crystal & symmetry & method & electronic contribution to the polarizability [Å³ per formula unit] \\
\hline
Zr3PdO8 & Immm & ML-hybrid DFT (HSE06) & 20.7 \\
Fr$_2$Zn$_4$Sb$_3$O$_9$F$_9$ & P$\bar{1}$, #2 & ML-hybrid DFT (HSE06) & 34.9 \\
Ba$_2$Bi$_2$S$_5$ & P2$_1$/c, #14 & ML-DFT (r2SCAN) & 42.1 \\
TaNbCo$_2$F$_{12}$ & P$\bar{1}$, #2 & ML-r2SCAN+U and HSE06 & 16.8 \\
ZrAlBiO$_5$ & Fm$\bar{3}$m, #225 & ML-hybrid DFT (HSE06) & 12.9 \\
Ti3Pd3W2S9O6 & C2 & ML-DFT (r2SCAN) & 64.9 \\
Cd$_3$P$_2$Se$_8$ & P$\bar{4}$n2, #118 & ML-DFT (r2SCAN) & 56.8 \\
Sr$_2$Mo$_2$SeO$_8$ & P6$_3$mc, #186 & ML-r2SCAN+U and HSE06 & 22.9 \\
YGaO$_3$ & P6$_3$/mmc, #194 & ML-hybrid DFT (HSE06) & 7.0 \\
magnesium hydroxybromide & P6$_3$mc, #186 & ML-hybrid DFT (HSE06) & 5.43 \\
RbLuMgPdF$_{10}$ & P$\bar{1}$, #2 & ML-PBEsol+U & 16.2 \\
AsCuSCl2 & Cmcm & ML-hybrid DFT (HSE06) & 15.8 \\